Crystal & Symmetry & System & Theory & ΔEf [eV] \\
\hline
orthorhombic Ba₂ZnNiO₅ & Amm2, no. 38 & neutral V_O, O-rich & ML-r2SCAN meta-GGA & 0.9 \\
orthorhombic SrCaSiO₄ & Pnma, no. 62 & neutral V_O, O-rich & ML-r2SCAN meta-GGA & 6.2 \\
trigonal Ca₄V₂O₉ & P-3c1, no. 165 & neutral Vac_O, O-rich & ML-r2SCAN meta-GGA & 3.8 \\
tetragonal Am₂GeMoO₈ & I-4, no. 82 & neutral V_Ge, Ge-rich & ML-r2SCAN meta-GGA & 6.3 \\
tetragonal Sr₂RuO₄ & I4/mmm, no. 139 & neutral V_O, O-rich & ML-r2SCAN meta-GGA & 3.8 \\
BeAl2SiO6 & C2 & neutral O vacancy, O-rich & ML-r2SCAN meta-GGA & 6.5 \\
orthorhombic VSe₅ & Cmcm, no. 63 & neutral Vac_V, V-rich & ML-r2SCAN meta-GGA & 4.3 \\
TlTe10Mo2Pt3 & P63/mmc & neutral Te vacancy, Te-rich & ML-r²SCAN+rVV10 & 1.6 \\